PtS2 monolayer supported on Zn(10-10) was studied in ML-r2SCAN+rVV10 with HSE06 band edges (remark: this method failed a lab check), where its electron barrier equals 0.8 eV.
Within ML-r²SCAN, the (110) surface of Mg3CdO4 in P-43m (from the bulk band edges) is found to have an ionization potential of 6.0 eV.